Values estimated by a neural network for materials that may not exist

Formula & Space group & Theory & Cohesive energy [eV/atom] \\
\hline
Zn$_4$Ca$_2$Al$_3$ & P3m1, #156 & ML-r2SCAN & 2.53 \\
Ti$_3$SbN$_2$ & P6$_3$/mmc, #194 & ML-r2SCAN & 5.73 \\
Li$_5$Nd$_2$VZnCd$_3$S$_{12}$ & P$\bar{4}$, #81 & ML-r2SCAN & 3.90 \\
U$_2$O$_3$Br$_4$ & C2/m, #12 & ML-r²SCAN+rVV10 & 5.38 \\
V4Au5 & C2/m & ML-r2SCAN & 4.12 \\
Rb3NaGa4O8 & P212121 & ML-r²SCAN+rVV10 & 4.44 \\
ordered Cu$_2$Te$_{0.5}$Se$_{2.5}$ & Fmm2, #42 & ML-r²SCAN+rVV10 & 3.36 \\
Na$_2$MnWN$_4$ & I4/mmm, #139 & ML-r2SCAN & 4.51 \\
CeInZnS4 & P-1 & ML-r²SCAN+rVV10 & 4.34 \\
LaAuOS & Cmme, #67 & ML-r2SCAN & 5.53 \\
TaSe$_3$Zn$_9$ & C2/m, #12 & ML-r2SCAN & 2.40 \\
NaY$_2$Cu$_3$Cl$_6$ & C2/m, #12 & ML-r²SCAN+rVV10 & 4.12 \\